Predictions of a model fitted to DFT for real and hypothetical materials (not first-principles results)

ML-r2SCAN and r2SCAN+rVV10 run on anti-PbCl2-type Cs2Se finished: highest polar LO phonon frequency = 138 1/cm
ML-r2SCAN+U and HSE06 run on Na3Sr(CO3)(PO4) (P2_1, No. 4) finished: highest polar LO phonon frequency = 1523 1/cm
ML-r2SCAN+U run on Sr2MnTiO6 (Fm-3m, No. 225) finished: highest polar LO phonon frequency = 786 1/cm
ML-r2SCAN meta-GGA run on LaSc3O6 (P2_1/m, No. 11) finished: highest polar LO phonon frequency = 702 1/cm
ML-r2SCAN+rVV10 and r2SCAN run on Mg3Sb2Te2S4 (R-3m) finished: highest polar LO phonon frequency = 349 1/cm
ML-r2SCAN meta-GGA run on CaGa2O4 (Fddd, No. 70) finished: highest polar LO phonon frequency = 770 1/cm
ML-r2SCAN+U and HSE06 run on NaUO3 (Pnma, No. 62) finished: highest polar LO phonon frequency = 751 1/cm
ML-r2SCAN+rVV10 and PBEsol+U run on Cs2NiTeS2 (P21/m) finished: highest polar LO phonon frequency = 398 1/cm